Surrogate-model predictions for known or invented materials (not simulated directly)

BaP3 (space group C2/m, No. 12), platinum on the phosphorus site (Pt(P)), in the growth regime where the defect forms most readily by ML-r²SCAN+rVV10 with HSE06 band edges (remark: further charges may be stable) -> formation energy with Fermi level in mid gap 1.71 eV
BaZnO2 (space group P3_121, No. 152), fluorine on the oxygen site (F(O)), in the growth regime where the defect forms most readily by ML-r²SCAN with HSE06 band edges (remark: further charges may be stable) -> formation energy with Fermi level in mid gap 0.30 eV
InGaO3 (space group P6_3/mmc, No. 194), magnesium on the gallium site (Mg(Ga)), in the growth regime where the defect forms most readily by ML-r²SCAN with HSE06 band edges (remark: further charges may be stable) -> formation energy with Fermi level in mid gap 1.41 eV
Cu2AlO2N (space group Cmc2_1, No. 36), silicon on the aluminum site (Si(Al)) by an ML model of the study of a defect (r²SCAN, against HSE06's band edges) (remark: further charges may be stable) -> defect's formation energy in mid-gap, under the growth that favours it 0.45 eV
chalcopyrite CuBS2, cobalt on the boron site (Co(B)), in the growth regime where the defect forms most readily by ML-r²SCAN with HSE06 band edges (remark: further charges may be stable) -> formation energy with Fermi level in mid gap 0.30 eV
ordered Ga0.875Al0.125N (space group P2_12_12_1, No. 19), nickel on the aluminum site (Ni(Al)) by an ML model of the study of a defect (r²SCAN, against HSE06's band edges) (remark: further charges may be stable) -> defect's formation energy in mid-gap, under the growth that favours it 3.22 eV
ZnAs2 (space group P21/c), S on As's site, in the growth that favours it most by ML-r²SCAN with HSE06 band edges (remark: further charges may be stable) -> formation energy with Fermi level in mid gap 1.56 eV
B2AsP (space group I-42d, No. 122), interstitial aluminum (Al(i)) by an ML model of the study of a defect (r²SCAN, against HSE06's band edges) (remark: further charges may be stable) -> defect's formation energy in mid-gap, under the growth that favours it 6.61 eV
Cu2In2Se3S (space group C2), interstitial H, in the growth that favours it most by ML-r²SCAN+rVV10 with HSE06 band edges (remark: further charges may be stable) -> formation energy with Fermi level in mid gap 1.41 eV
ordered InAs0.25P0.75 (space group Amm2, No. 38), oxygen on the phosphorus site (O(P)), in the growth regime where the defect forms most readily by ML-r²SCAN+rVV10 with HSE06 band edges (remark: further charges may be stable) -> formation energy with Fermi level in mid gap 1.51 eV
LiBTeS (space group Cc), Ge on B's site by an ML model of the study of a defect (r²SCAN+rVV10, against HSE06's band edges) (remark: further charges may be stable) -> defect's formation energy in mid-gap, under the growth that favours it 1.34 eV
Ca3Sn3TeSe4S (space group P3m1), Nd on Sn's site, in the growth that favours it most by ML-r²SCAN+rVV10 with HSE06 band edges (remark: further charges may be stable) -> formation energy with Fermi level in mid gap 0.73 eV
MgSiAsP (space group Cc, No. 9), selenium on the phosphorus site (Se(P)), in the growth regime where the defect forms most readily by ML-r²SCAN with HSE06 band edges (remark: further charges may be stable) -> formation energy with Fermi level in mid gap 0.96 eV
CdBeSe2 (space group Pna21), H on Se's site, in the growth that favours it most by ML-r²SCAN with HSE06 band edges (remark: further charges may be stable) -> formation energy with Fermi level in mid gap 1.84 eV
RbZn2(LaO3)Cl2 (space group R-3m), F on O's site, in the growth that favours it most by ML-r²SCAN with HSE06 band edges (remark: further charges may be stable) -> formation energy with Fermi level in mid gap 0.08 eV
Ba3Sn2 (space group P4_32_12, No. 96), barium monovacancy (V(Ba)), in the growth regime where the defect forms most readily by ML-r²SCAN with HSE06 band edges (remark: further charges may be stable) -> formation energy with Fermi level in mid gap 1.06 eV
ordered In0.5Al0.5N (space group Pna2_1, No. 33), magnesium on the indium site (Mg(In)) by an ML model of the study of a defect (r²SCAN, against HSE06's band edges, with one trapped carrier's self-interaction removed) (remark: further charges may be stable) -> defect's formation energy in mid-gap, under the growth that favours it 1.03 eV
SiSBr2 (space group C2/c, No. 15), tin on the silicon site (Sn(Si)) by an ML model of the study of a defect (r²SCAN+rVV10, against HSE06's band edges, with one trapped carrier's self-interaction removed) (remark: further charges may be stable) -> defect's formation energy in mid-gap, under the growth that favours it 0.71 eV
BaTi2O5 (space group C2/m), interstitial Ti, in the growth that favours it most by ML-r²SCAN with HSE06 band edges (remark: further charges may be stable) -> formation energy with Fermi level in mid gap -2.72 eV
BeSc2Te4 (space group Pnma, No. 62), interstitial hydrogen (H(i)) by an ML model of the study of a defect (r²SCAN+rVV10, against HSE06's band edges) (remark: further charges may be stable) -> defect's formation energy in mid-gap, under the growth that favours it 1.68 eV
ordered Ba0.2Sr0.8Te (space group C2/m, No. 12), potassium on the barium site (K(Ba)), in the growth regime where the defect forms most readily by ML-r²SCAN+rVV10 with HSE06 band edges (remark: further charges may be stable) -> formation energy with Fermi level in mid gap -0.28 eV
LaAl2AmO6 (space group Imm2, No. 44), native oxygen interstitial (O(i)), in the growth regime where the defect forms most readily by ML-r²SCAN with HSE06 band edges (remark: further charges may be stable) -> formation energy with Fermi level in mid gap 3.23 eV
shandite Co3InSnS2, oxygen on the sulfur site (O(S)), in the growth regime where the defect forms most readily by ML-r²SCAN with HSE06 band edges (remark: further charges may be stable) -> formation energy with Fermi level in mid gap 1.25 eV
BiGaS3 (space group Pnma, No. 62), antisite bismuth on the gallium sublattice (Bi(Ga)), in the growth regime where the defect forms most readily by ML-r²SCAN+rVV10 with HSE06 band edges (remark: further charges may be stable) -> formation energy with Fermi level in mid gap 0.74 eV